Estimates for ideal, clean interfaces

When P63/mmc LiNbO2(0001) on R-3m BaTiF6(01-12) is calculated with ML-estimated r²SCAN+rVV10, the work of separation per unit area is 0.71 J m-2.
When a film of titanium dioxide (100) (P4₂/mnm) on tetragonal CuBSe₂(101) is calculated with ML-estimated r²SCAN+rVV10, the work of separation per unit area is 0.74 J m-2.
We ran ML-estimated r²SCAN+rVV10 on P63/mmc Mg(0001) on Pm-3n W(100) and found that its work of separation per unit area is 2.87 J m-2.
When a film of C15 ZrW₂(111) on B2 ErMg(110) is calculated with ML-estimated r²SCAN+rVV10, the work of separation per unit area is 3.54 J m-2.
We ran ML-estimated r²SCAN+rVV10 on nickel monoaluminide (110) bonded to vanadium pentoxide (001) (remark: this method failed a lab check: a work of adhesion's change between two substrates) and found that its interface separation energy is 1.36 J m-2.
When a film of AlB2-type yttrium disilicide (112̄0) on monoclinic zirconium trisulfide (001) is calculated with ML-estimated r²SCAN+rVV10 (remark: this method failed a lab check: work of separation), the work of separation per unit area is 0.73 J m-2.
We ran ML-estimated r²SCAN+rVV10 on a film of hexagonal cadmium(0001) on c-BN(111)B (remark: this method failed a lab check: work of separation) and found that its work of separation per unit area is 1.03 J m-2.
When a film of MAX-phase Ti₂GaN(0001) on cubic gallium arsenide (111)A is calculated with ML-estimated r²SCAN+rVV10 (remark: this method failed a lab check: work of separation), the work of separation per unit area is 2.9 J m-2.
When a film of cubic ZrIr₃(111) on monoclinic tantalum ditelluride (201̄) is calculated with ML-estimated r²SCAN+rVV10, the work of separation per unit area is 1.74 J m-2.
We ran ML-estimated r²SCAN+rVV10 on a film of tetragonal molybdenum dioxide (100) on kagome CoSn(202̄1) and found that its work of separation per unit area is 1.63 J m-2.
When a film of cubic Co₂MnSi(110) on perovskite calcium stannate (100) is calculated with ML-estimated r²SCAN+rVV10 (remark: this method failed a lab check: work of separation), the work of separation per unit area is 1.95 J m-2.
We ran ML-estimated r²SCAN+rVV10 on a film of cubic titanium nitride (100) on chalcopyrite-type CuPN₂(101) (remark: this method failed a lab check: work of separation) and found that its work of separation per unit area is 2.07 J m-2.
When a film of perovskite yttrium scandate (100) on tetragonal InGaSb₂(100) [zincblende (110)] is calculated with ML-estimated r²SCAN+rVV10, the work of separation per unit area is 0.64 J m-2.
We ran ML-estimated r²SCAN+rVV10 on a film of cubic iridium(100) on monoclinic tantalum pentoxide (110) (remark: this method failed a lab check: work of separation) and found that its work of separation per unit area is 1.43 J m-2.
We ran ML-estimated r²SCAN+rVV10 on a film of tetragonal zinc fluoride (100) on cubic boron phosphide (110) and found that its work of separation per unit area is 2.64 J m-2.
When a film of spinel magnesium scandium sulfide (110) on orthorhombic Sr₂SnS₄(100) is calculated with ML-estimated r²SCAN+rVV10, the work of separation per unit area is 1.15 J m-2.
We ran ML-estimated r²SCAN+rVV10 on a film of hexagonal terbium(0001) on hexagonal Ti₂GaC(0001) and found that its work of separation per unit area is 3.12 J m-2.
When a film of rhombohedral boron(112̄0) on monoclinic magnesium tungstate (110) is calculated with ML-estimated r²SCAN+rVV10, the work of separation per unit area is 2.48 J m-2.
When CuAu(101) bonded to rhodium silicide (110) is calculated with ML-estimated r²SCAN+rVV10 (remark: this method has passed no lab check, and failed one on pairs that react), the interface separation energy is 2.61 J m-2.
We ran ML-estimated r²SCAN+rVV10 on a film of orthorhombic SrN₆(011) on trigonal lanthanum oxyselenide (011̄1) and found that its work of separation per unit area is 0.42 J m-2.
When a film of cubic germanium(100) on orthorhombic AlO₂H(100) is calculated with ML-estimated r²SCAN+rVV10, the work of separation per unit area is 0.52 J m-2.
When a film of cubic MgAg(111) on hexagonal iron monostannide (101̄0) is calculated with ML-estimated r²SCAN+rVV10, the work of separation per unit area is 1.9 J m-2.
We ran ML-estimated r²SCAN+rVV10 on a film of orthorhombic Cu₃Sn(001) on tetragonal TaMoN(001) and found that its work of separation per unit area is 1.28 J m-2.
When a film of hexagonal Zr₅Si₃(0001) on hexagonal magnesium diboride (0001) is calculated with ML-estimated r²SCAN+rVV10, the work of separation per unit area is 5.02 J m-2.
We ran ML-estimated r²SCAN+rVV10 on a film of fcc gold(110) on hexagonal YGa₂(101̄1) and found that its work of separation per unit area is 2.53 J m-2.
When a film of cubic FeNi₃(110) on half-Heusler LiAlGe(110) is calculated with ML-estimated r²SCAN+rVV10 (remark: this method failed a lab check: work of separation), the work of separation per unit area is 3.32 J m-2.
We ran ML-estimated r²SCAN+rVV10 on a film of monoclinic CuAl(101̄) on tetragonal titanium aluminide (110) and found that its work of separation per unit area is 3.13 J m-2.
We ran ML-estimated r²SCAN+rVV10 on a film of cubic vanadium nitride (100) on hexagonal tantalum disilicide (101̄0) and found that its work of separation per unit area is 2.25 J m-2.
When a film of tetragonal iron platinum (101) on tetragonal copper indium diselenide (101) is calculated with ML-estimated r²SCAN+rVV10 (remark: this method failed a lab check: work of separation), the work of separation per unit area is 1.6 J m-2.
We ran ML-estimated r²SCAN+rVV10 on a film of cubic TbHg(100) on cubic PtAl(100) and found that its work of separation per unit area is 3.04 J m-2.
When a film of AlB2-type yttrium disilicide (112̄0) on 413 MAX phase AlTi₄N₃(0001) is calculated with ML-estimated r²SCAN+rVV10, the work of separation per unit area is 3.33 J m-2.
We ran ML-estimated r²SCAN+rVV10 on F-43m ErAuSn(110) on P3221 SiO2(10-11) and found that its work of separation per unit area is 2.7 J m-2.